Predictions of a model fitted to DFT for possibly hypothetical materials

compound  symmetry  method  CIELAB lightness L*
Ta4YS8  P63/mmc  ML-r2SCAN+rVV10  64.6
Y8Ca4Te5As4S2  Imm2  ML-r2SCAN+rVV10  52.5
Th2P2C3  Pnnm  ML-r2SCAN meta-GGA  69.9
Co9Ta2Sc  P4/mmm  ML-r2SCAN meta-GGA  82.2
Zr9Mg4Hf3  Pm-3m  ML-r2SCAN meta-GGA  79.7
Ga8Ir3Lu3  Immm  ML-r2SCAN meta-GGA  75.6
IrRu4Ti  F-43m  ML-r2SCAN meta-GGA  88.2
AgGaSi2  P3m1  ML-r2SCAN meta-GGA  75.8
CdTe5  Cmmm  ML-r2SCAN+rVV10  90.1
NiAg4SbAs2  R3m  ML-r2SCAN meta-GGA  78.2
Sr2Au6SnB  R-3m  ML-r2SCAN meta-GGA  82.0
PdB3  P4/mmm  ML-r2SCAN meta-GGA  71.8
AlRh5Mg2B2  P4/mbm  ML-r2SCAN meta-GGA  74.6
NbAs  Cmcm  ML-r2SCAN meta-GGA  76.0
Hf11Ga10Ni3Pt9Rh6  Fddd  ML-r2SCAN meta-GGA  76.0
AgCu3La  I4mm  ML-r2SCAN meta-GGA  79.9
Ti5P4Se  P-3m1  ML-r2SCAN meta-GGA  72.9
Pt4Ag4Ca3  R3m  ML-r2SCAN meta-GGA  79.1
Pt2IrGe4  C2/m  ML-r2SCAN meta-GGA  76.3
Ga3InLa4  R-3m  ML-r2SCAN meta-GGA  82.8
Y3In11  Immm  ML-r2SCAN meta-GGA  86.2
SnRh2Ag2  C2/c  ML-r2SCAN meta-GGA  79.4
Sn4PLa5  Cmmm  ML-r2SCAN+rVV10  71.6
Cu5AsSe8  P-62m  ML-r2SCAN meta-GGA  64.9
AgPd4Au4  R-3m  ML-r2SCAN meta-GGA  80.8
Pt2Ba  Immm  ML-r2SCAN meta-GGA  74.9
Ba6As3S  P21/c  ML-r2SCAN+rVV10  60.2
Ba2K  P63/mmc  ML-r2SCAN meta-GGA  83.3
Ba8AlAs7P16Rh8  P21/m  ML-r2SCAN meta-GGA  69.2
In2Al3Nb20Ge5C10  P31m  ML-r2SCAN meta-GGA  75.7
Ba2BeOsO6  Fm-3m  ML-r2SCAN meta-GGA  55.5
Ge2SbSe3  Immm  ML-r2SCAN+rVV10  86.9